Estimates for ideal, clean interfaces

{"compound": "I4/mmm WSi2(110) on Fm-3m Cs2TeBr6(111)", "method": "ML-r2SCAN+rVV10", "remark": "this method failed a lab check: work of separation", "work of separation [J/m2]": 1}
{"compound": "orthorhombic NiB(110)/cubic BaMoO3(100)", "method": "ML-r2SCAN+rVV10", "work of separation [J/m2]": 2.43}
{"compound": "tetragonal WSi2(001)/cubic TbZn(100)", "method": "ML-r2SCAN+rVV10", "work of separation [J/m2]": 3.47}
{"compound": "rhombohedral KNdS2(0001)/cubic ZnSe(110)", "method": "ML-r2SCAN+rVV10", "work of separation [J/m2]": 0.23}
{"compound": "trigonal SiTe2(0001)/orthorhombic Ba2ZnAs2(010)", "method": "ML-r2SCAN+rVV10", "remark": "this method failed a lab check: work of separation", "work of separation [J/m2]": 0.74}
{"compound": "cubic PtIn2(111)/rhombohedral KNdS2(10-11)", "method": "ML-r2SCAN+rVV10", "remark": "this method failed a lab check: work of separation", "work of separation [J/m2]": 0.58}
{"compound": "orthorhombic TiGe2(001)/cubic BaSnO3(100)", "method": "ML-r2SCAN+rVV10", "remark": "this method failed a lab check: work of separation", "work of separation [J/m2]": 1.81}
{"compound": "orthorhombic ZnGeN2(010)/orthorhombic GdScO3(100)", "method": "ML-r2SCAN+rVV10", "work of separation [J/m2]": 1.64}